Estimates, from a fitted model

# ML-estimated fundamental gap [eV]; ML-estimated thermal conductivity [W/(m K)]
Zn$_{0.9}$Mn$_{0.1}$Te (F$\bar{4}$3m, cubic): 2.3 4.06
N6As: 4.3 4.15
Ge0.2Pt0.16Pb0.84S0.8: 0.77 0.57
Ca$_{0.95}$Eu$_{0.05}$Mn$_{2}$As$_{2}$: 1.1 5.1
GeK$_{8}$Se$_{6}$: 2.3 0.90
As$_{0.98}$P$_{0.02}$OF$_{3}$: 6.1 1.83
LiBi$_{0.98}$Sb$_{0.02}$Se$_{1.2}$S$_{0.4}$Te$_{0.4}$: 0.53 0.58
ordered MgSi$_{0.5}$Ge$_{0.5}$As$_{2}$: 1.7 6.8
Na2CoSb3O10: 2.3 3.86
Ge$_{3}$In$_{2.95}$La$_{0.05}$O$_{10.5}$: 4.2 6.4
La$_{5}$O$_{13}$TaYb$_{2}$: 3.7 2.14
Ba2AgGe3 (Fddd): 0.29 1.09
NaRb$_{2}$Se$_{4}$V: 1.7 0.68
TiW6O8: 1.0 3.68
Cu0.9Pd0.1Al2O4: 2.6 9.3
K3Fe0.08Ga2.92Sn7O20: 3.6 4.56